Estimated by a model fitted to DFT

We ran ML-r2SCAN+rVV10 on Pm-3n W(100) on Fm-3m Pd(111) and found that its work of separation W_sep is 5.36 J/m2. We ran ML-r2SCAN+rVV10 on tetragonal Hf3Si2(100) on top of tetragonal Nb5Te4(110) and found that its work of separation W_sep is 2.53 J/m2. We ran ML-r2SCAN+rVV10 on antifluorite Ir2P(110) on top of ilmenite-type CaSnO3(0001) (remark: this method failed a lab check: work of separation) and found that its work of separation W_sep is 0.56 J/m2. We ran ML-r2SCAN+rVV10 on tetragonal CoPt(001) on top of rhombohedral InSe(0001) (remark: this method failed a lab check: work of separation) and found that its work of separation W_sep is 1.33 J/m2. When fcc Co(111) on top of cubic TiRu(111) is calculated with ML-r2SCAN+rVV10, the work of separation W_sep is 4.13 J/m2. We ran ML-r2SCAN+rVV10 on cubic CoSi2(111) on top of tetragonal Tb2O2Te(101) (remark: this method failed a lab check: work of separation) and found that its work of separation W_sep is 1.34 J/m2. When a Pt(001) coating on polar orthorhombic hafnia-type HfO2(110) is calculated with ML-r2SCAN+rVV10 (remark: this method failed a lab check: a work of adhesion's change between two substrates), the work of separation W_sep is 1.79 J/m2. We ran ML-r2SCAN+rVV10 on tetragonal NbP(103) on top of trigonal AgScSe2(10-10) (remark: this method failed a lab check: work of separation) and found that its work of separation W_sep is 0.94 J/m2. We ran ML-r2SCAN+rVV10 on tetragonal K2HgO2(001) on top of orthorhombic CoAsS(010) and found that its work of separation W_sep is 0.38 J/m2. When orthorhombic Ca2SnO4(010) on top of half-Heusler VFeSb(110) is calculated with ML-r2SCAN+rVV10, the work of separation W_sep is 2.36 J/m2. We ran ML-r2SCAN+rVV10 on Im-3m Ir3Ge7(110) on P42/mnm MoO2(100) and found that its work of separation W_sep is 1.02 J/m2. When cubic Fe(110) on top of cubic Ir(110) is calculated with ML-r2SCAN+rVV10, the work of separation W_sep is 5.19 J/m2. When fcc Pd(100) on top of cubic MgSe2(100) is calculated with ML-r2SCAN+rVV10 (remark: this method failed a lab check: work of separation), the work of separation W_sep is 1.97 J/m2. We ran ML-r2SCAN+rVV10 on tetragonal Sn(100) on top of monoclinic Ti8Se3(20-1) and found that its work of separation W_sep is 3.16 J/m2. When Fm-3m PtIn2(111) on P63/mcm Sc5Si3(0001) is calculated with ML-r2SCAN+rVV10, the work of separation W_sep is 2.35 J/m2. We ran ML-r2SCAN+rVV10 on a Zr(0001) coating on Re-terminated ReB2(0001) (remark: this method has passed no lab check, and failed one on pairs that react) and found that its work of separation W_sep is 4.84 J/m2. When cubic TiW(110) [bcc (110)] on top of cubic YMg(100) is calculated with ML-r2SCAN+rVV10, the work of separation W_sep is 2.71 J/m2. We ran ML-r2SCAN+rVV10 on orthorhombic TiSi(001) on top of α-W(110) and found that its work of separation W_sep is 3.98 J/m2. We ran ML-r2SCAN+rVV10 on rhombohedral Ba2BiSbO6(0001) on top of hexagonal MoS2(0001) and found that its work of separation W_sep is 0.32 J/m2. When rhombohedral RbHoS2(11-20) on top of orthorhombic AlGaN2(010) [wurtzite (10-10)] is calculated with ML-r2SCAN+rVV10, the work of separation W_sep is 0.95 J/m2. We ran ML-r2SCAN+rVV10 on hexagonal Zr(10-11) on top of NiAs-type RhTe(10-11) and found that its work of separation W_sep is 3.98 J/m2. We ran ML-r2SCAN+rVV10 on I4/mcm Zr2Si(101) on Pnma HfSi(210) and found that its work of separation W_sep is 2.97 J/m2. When P3112 V6C5(0001) on P-4m2 CdZnTe2(100) [zincblende (110)] is calculated with ML-r2SCAN+rVV10 (remark: this method failed a lab check: work of separation), the work of separation W_sep is 1.42 J/m2. When P6/mmm LaGa2(10-11) on P-3m1 SiTe2(0001) is calculated with ML-r2SCAN+rVV10, the work of separation W_sep is 1.27 J/m2.